A fitted model's guesses for known or invented materials

We ran ML-HSE06 + spin-orbit coupling on In0.1875Ga0.8125Sb/In0.4375Al0.5625As0.375P0.625 on In0.25Al0.75Sb(001) (remark: this method failed a lab check) and found that its conduction band offset (In0.4375Al0.5625As0.375P0.625 relative to In0.1875Ga0.8125Sb) is 0.0 eV. When the interface of HgxMg1−xSe (x = 0.0625) with In0.75Ga0.25As0.125P0.875 (substrate: InP(001)) is calculated with ML-HSE06 + spin-orbit coupling (remark: this method failed a lab check), the conduction band offset (In0.75Ga0.25As0.125P0.875 relative to Hg0.0625Mg0.9375Se) is -0.6 eV.